Estimated by a model fitted to DFT

| compound | space group | case | method | result |
|---|---|---|---|---|
| monoclinic HfO2 | P21/c | Sr substituting for Hf paired with an extra, interstitial Ni atom | estimated HSE06 | pair binding energy (Sr_Hf(-2) + Ni_i(+1) → Sr_Hf–Ni_i(-1)) 0.88 eV |
| 4H-SiC | - | single Pd atom replacing Si immediately neighbouring Bi at a site normally held by C | ML-predicted HSE06 | pair binding energy for a Fermi level at the valence band's top 0.73 eV |